Surrogate-model predictions

## aluminum nitride, Al vacancy defect next to an In dopant on an Al site
ML-estimated HSE06 results
remark: shallow levels aren't counted
(-2/-3) thermodynamic transition level above the valence band edge: 2.86 eV

## β-gallium oxide, interstitial Li atom next to a Mo dopant on a Ga site
estimated HSE06 results
remark: shallow levels aren't counted
(+3/+2) thermodynamic transition level above the valence band edge: 1.7 eV

## hafnium oxide (Pca21, #29), Re dopant on a Hf site next to a Cd dopant on a Hf site
surrogate HSE06 results
remark: shallow levels aren't counted
acceptor ionization energy (0/-1): 3.07 eV

## beta-silicon carbide, interstitial Cl atom next to a C vacancy defect
ML-HSE06 results
remark: shallow levels aren't counted
(+2/+1) thermodynamic transition level above the valence band edge: 0.9 eV

## gallium nitride, interstitial O atom next to a Re dopant on a Ga site
surrogate HSE06 results
remark: shallow levels aren't counted
(+2/+1) thermodynamic transition level above the valence band edge: 1.13 eV

## baddeleyite (zirconia), Ta dopant on a Zr site next to a P dopant on an O site
estimated HSE06 results
remark: shallow levels aren't counted
(+6/+4) thermodynamic transition level above the valence band edge: 2.02 eV